Neural-network predictions for known or invented materials (not calculations)

Within ML-r²SCAN, SeNiPd2 in R-3m, No. 166 is found to have a CIELAB lightness L* of 79.

La2CuPdGe4 in Amm2, No. 38 was studied in ML-r²SCAN, where its sound velocity vT (shear mode) equals 2.5 km/s.

AlVO4 (aluminum vanadate) in P2/c, No. 13 was studied in ML-r²SCAN, where its polaronic electron mass equals 7 m₀.

HfNBr (hafnium nitride bromide) in R-3m, No. 166 was studied in ML-r2SCAN and r2SCAN+rVV10, where its ionic dielectric constant equals 7.